Estimates for ideal, clean interfaces

the trigonal Hf₂N₂S(011̄1)/trigonal BaMg₂As₂(101̄1) interface was studied in surrogate r2SCAN+rVV10, where its work of separation per unit area equals 0.8 J/m^2. P-3m1 Co2AlSi2(11-20) on Pm-3m TiRu(100) was studied in surrogate r2SCAN+rVV10, where its work of separation per unit area equals 4.07 J/m^2. the bcc Cr(100)/rhombohedral RbTbSe₂(101̄1) interface was studied in surrogate r2SCAN+rVV10 (remark: this method failed a lab check: work of separation), where its work of separation per unit area equals 0.88 J/m^2. Within surrogate r2SCAN+rVV10, the orthorhombic CaAg(111)/tetragonal ZrH₂(101) interface is found to have a work of separation per unit area of 1.32 J/m^2. P63/mmc TaS2(0001) on I4/mmm TiGa3(001) was studied in surrogate r2SCAN+rVV10, where its work of separation per unit area equals 1.85 J/m^2. Within surrogate r2SCAN+rVV10, R-3m Bi(0001) on Fd-3m ZnAl2O4(100) (remark: this method failed a lab check: work of separation) is found to have a work of separation per unit area of 0.74 J/m^2. the orthorhombic CoAsS(010)/orthorhombic Sr₃Sn₂O₇(100) interface was studied in surrogate r2SCAN+rVV10, where its work of separation per unit area equals 0.66 J/m^2. Y(0001) on W2B(101) (CuAl2 structure) was studied in surrogate r2SCAN+rVV10 (remark: this method has passed no lab check, and failed one on pairs that react), where its interface separation energy equals 3.7 J/m^2.